Rough figures, taken from calculations and perturbed at random.

Note on KSb<sub>0.5</sub>Ta<sub>0.5</sub>O<sub>3</sub>/lanthanum gallate, strained to LaGaO<sub>3</sub> (001): hole barrier from the first layer into the second with approximate dielectric-dependent hybrid with spin–orbit coupling is -0.24 eV.
Approximate HSE06 with spin–orbit coupling puts the hole barrier from the first layer into the second for AlP<sub>0.0625</sub>As<sub>0.9375</sub>/In<sub>0.1875</sub>Al<sub>0.5</sub>Ga<sub>0.3125</sub>P, strained to GaAs (110) at -0.04 eV.
Method: approximate dielectric-dependent hybrid with spin–orbit coupling; property: hole barrier from the first layer into the second; structure: β-Ga<sub>1.5</sub>Al<sub>0.5</sub>O<sub>3</sub>/β-AlGa<sub>0.5</sub>In<sub>0.5</sub>O<sub>3</sub>, strained to β-Al<sub>0.5</sub>Ga<sub>1.5</sub>O<sub>3</sub> (001) (remark: this method failed a lab check: barrier for holes); value: 0.08 eV.
The hole barrier from the first layer into the second for Zn<sub>0.8125</sub>Mg<sub>0.1875</sub>O/Zn<sub>0.9375</sub>Mg<sub>0.0625</sub>O, strained to GaN (10−10) (remark: this method failed a lab check: barrier for holes), according to approximate HSE06 with spin–orbit coupling, is -0.3 eV.
Estimated hole barrier from the first layer into the second for cadmium sulfide/ZnS<sub>0.25</sub>Se<sub>0.0625</sub>Te<sub>0.6875</sub>, strained to InP (110) (approximate HSE06 with spin–orbit coupling): -0.96 eV.
This section concerns Hg<sub>0.375</sub>Zn<sub>0.625</sub>S<sub>0.875</sub>Se<sub>0.125</sub>/Hg<sub>0.1875</sub>Zn<sub>0.5</sub>Mg<sub>0.3125</sub>S, strained to GaAs (001), whose hole barrier from the first layer into the second in approximate HSE06 with spin–orbit coupling is 0.48 eV.
The approximate HSE06 with spin–orbit coupling functional places the hole barrier from the first layer into the second for Si<sub>0.625</sub>Ge<sub>0.34375</sub>Sn<sub>0.03125</sub>/Ge<sub>0.75</sub>Si<sub>0.25</sub>, strained to Si<sub>0.25</sub>Ge<sub>0.75</sub> (001) at about -0.4 eV.
Approximate HSE06 with spin–orbit coupling hole barrier from the first layer into the second for gallium nitride/In<sub>0.125</sub>Al<sub>0.6875</sub>Ga<sub>0.1875</sub>N, strained to ZnO (10−10) (remark: this method failed a lab check: barrier for holes): about 0.1 eV.
If you need the hole barrier from the first layer into the second for Hg<sub>0.625</sub>Mg<sub>0.375</sub>S<sub>0.75</sub>Se<sub>0.25</sub>/Zn<sub>0.0625</sub>Cd<sub>0.9375</sub>S<sub>0.625</sub>Se<sub>0.375</sub>, strained to ZnS<sub>0.3125</sub>Te<sub>0.6875</sub> (001), approximate HSE06 with spin–orbit coupling gives 0.0 eV.
Question: For indium phosphide/In<sub>0.75</sub>Al<sub>0.25</sub>As<sub>0.4375</sub>P<sub>0.5625</sub>, strained to InP (001), what is the hole barrier from the first layer into the second in approximate HSE06 with spin–orbit coupling? Answer: about -0.23 eV.
Approximate HSE06 with spin–orbit coupling | In0.1875Ga0.8125Sb/AlAs0.25Sb0.75 on GaSb(001) | hole barrier from the first layer into the second | about 0.4 eV
Approximate HSE06 with spin–orbit coupling hole barrier from the first layer into the second for gallium arsenide/MgS<sub>0.875</sub>Se<sub>0.0625</sub>Te<sub>0.0625</sub>, strained to Ge (110): about 1.73 eV.
Density functional theory with approximate HSE06 with spin–orbit coupling puts the hole barrier from the first layer into the second for GaN/Al0.4375Ga0.5625N on GaN(0001) (remark: this method failed a lab check: barrier for holes) at about 0.23 eV.
As for Cd<sub>0.625</sub>Mg<sub>0.375</sub>S<sub>0.75</sub>Te<sub>0.25</sub>/InP<sub>0.5</sub>As<sub>0.5</sub>, strained to InP (110), the hole barrier from the first layer into the second with approximate HSE06 with spin–orbit coupling comes out at about -0.63 eV.
